To the reader: each result here is what a machine-learned model estimates the named functional would give, not a calculation or measurement. Some random noise has been added.

For the work of separation after relaxation of the Sn(100)/MoB2(10-14) (rhombohedral MoB2 structure) interface with Mn impurities at 6.4e14 cm⁻² (remark: this method has passed no lab check, and failed one on pairs that react), surrogate r2SCAN+rVV10 yields 3.2 J/m².
The surrogate r2SCAN data give the segregation energy (energy change on moving the dopant from inside the semiconductor to its most stable interface site) for the Pt2Ge/Si(001) interface with an extra Au atom between lattice sites (remark: an idealized interface) as about -2.64 eV.
The surrogate r2SCAN relaxed separation energy per unit area for SnO2(100) (rutile structure) covered first with 4.0e14 atoms/cm² of F and then with Ag(111) (remark: not checked against measurements) is 1.2 J/m².
The surrogate r2SCAN value of the segregation energy (minimum dopant energy over interface sites minus its energy within the semiconductor) for interstitial Ti sitting between the ScSi film and the Ge(110) surface (remark: an idealized interface) is about -3.0 eV.
Here the relaxed adhesion energy (work per area to split the interface, minimized over which surface keeps the impurity) for the Cu(001)/HfO2(110) (polar orthorhombic hafnia structure) stack with Ti at a dose of 6.8e14 cm^-2 between the layers (remark: this method failed a lab check: a work of adhesion's change between two substrates) is given by surrogate r2SCAN+rVV10 as 2.9 J/m².
In this work, the binding energy (neutral pair relative to its separate neutral parts, positive if bound) for the nearest-neighbour pair of the Fe_Ga substitutional defect and the Te_As substitutional defect in zinc-blende GaAs at the surrogate HSE06 level is 0.9 eV.
According to surrogate r2SCAN, the relaxed separation work (lower of the values for leaving the impurity on the film or on the substrate) for Au(001)/baddeleyite-type HfO2(-111) with Mn at 1.20 monolayer coverage between film and substrate (remark: not checked against measurements) equals about 0.9 J/m².
For one Zn atom in an interstitial position and a single La atom replacing Ge side by side in Ge (Fd-3m), the pair binding energy (neutral charge states, negative if unbound) at the surrogate HSE06 level of theory is 2.1 eV.
Entry for an interface between WNi4 (relaxed from COD 1523560) and Si(001) containing In occupying one Si site (remark: an idealized interface): surrogate r2SCAN dopant segregation energy = about -1.2 eV.
